Surrogate-model predictions

ML-estimated r2SCAN+rVV10 predicts that P63/mcm Y5Ge3(0001) on P-3m1 La2O2Se(0001) (remark: this method failed a lab check: work of separation) has a work of separation of 1.5 J/m².
ML-estimated r2SCAN+rVV10 gives cubic ZrMo<sub>2</sub> (111) on a cubic ScPt<sub>3</sub> (111) substrate a work of separation of 4.9 J/m².